Estimated by a model fitted to DFT

{"compound": "α-aluminum(III) oxide", "space_group": "R3̄c", "system": "complex of an Y atom occupying an Al lattice site and a H interstitial defect (Y_Al–Hᵢ)", "method": "surrogate DFT-HSE06", "binding energy for Y_Al⁰ + Hᵢ⁻¹ -> (Y_Al-Hᵢ)⁻¹ (positive means attraction) [eV]": 0.45}
{"compound": "3C-SiC", "space_group": "F-43m", "system": "B on Si's site next to Li on C's site", "method": "estimated DFT-HSE06", "binding energy for B_Si⁰ + Li_C⁺² -> (B_Si-Li_C)⁺² (positive means attraction) [eV]": 2.96}
{"compound": "HfO2", "space_group": "Pca21", "system": "Mg on Hf's site next to interstitial O", "method": "surrogate DFT-HSE06", "binding energy for neutral defects (positive means attraction) [eV]": 1.59}
{"compound": "zinc-blende ZnS", "system": "complex of a Hf atom occupying a Zn lattice site and an In atom occupying a Zn lattice site (Hf_Zn–In_Zn)", "method": "surrogate DFT-HSE06", "binding energy for Hf_Zn⁺² + In_Zn⁺¹ -> (Hf_Zn-In_Zn)⁺³ (positive means attraction) [eV]": -0.72}
{"compound": "C", "space_group": "Fd-3m", "system": "Bi on C's site next to interstitial F", "method": "ML-estimated DFT-HSE06", "binding energy for neutral defects (positive means attraction) [eV]": 5.44}
{"compound": "alpha-quartz silicon(IV) oxide", "system": "complex of a F atom occupying an O lattice site and an Y atom occupying a Si lattice site (F_O–Y_Si)", "method": "ML-predicted DFT-HSE06", "binding energy for F_O⁻¹ + Y_Si⁻¹ -> (F_O-Y_Si)⁻² (positive means attraction) [eV]": 0.12}
{"compound": "wurtzite gallium mononitride", "system": "complex of an In atom occupying a Ga lattice site and a W atom occupying a Ga lattice site (In_Ga–W_Ga)", "method": "ML-estimated DFT-HSE06", "binding energy for In_Ga⁰ + W_Ga⁰ -> (In_Ga-W_Ga)⁰ (positive means attraction) [eV]": 0.05}
{"compound": "monoclinic gallium sesquioxide", "system": "complex of a Si atom occupying a Ga lattice site and a Mn interstitial defect (Si_Ga–Mnᵢ)", "method": "ML-estimated DFT-HSE06", "binding energy for Fermi energy at mid-gap (positive means attraction) [eV]": -0.79}
{"compound": "cubic yttrium sesquioxide", "space_group": "Ia3̄", "system": "complex of a Zr atom occupying an Y lattice site and a Cu interstitial defect (Zr_Y–Cuᵢ)", "method": "surrogate DFT-HSE06", "binding energy for Fermi energy at the conduction band edge (positive means attraction) [eV]": 0.29}
{"compound": "diamond cubic Si", "space_group": "Fd-3m", "system": "B on Si's site next to K on Si's site", "method": "ML-predicted DFT-HSE06", "binding energy for neutral defects (positive means attraction) [eV]": 1.77}
{"compound": "baddeleyite (zirconium(IV) oxide)", "system": "complex of a Ca atom occupying a Zr lattice site and a Cu atom occupying a Zr lattice site (Ca_Zr–Cu_Zr)", "method": "ML-estimated DFT-HSE06", "binding energy for Ca_Zr⁰ + Cu_Zr⁰ -> (Ca_Zr-Cu_Zr)⁰ (positive means attraction) [eV]": 1.13}
{"compound": "β-trisilicon tetranitride", "system": "complex of a Ca atom occupying a Si lattice site and a Zn atom occupying a Si lattice site (Ca_Si–Zn_Si)", "method": "estimated DFT-HSE06", "binding energy for Ca_Si⁻¹ + Zn_Si⁻¹ -> (Ca_Si-Zn_Si)⁻² (positive means attraction) [eV]": 0.41}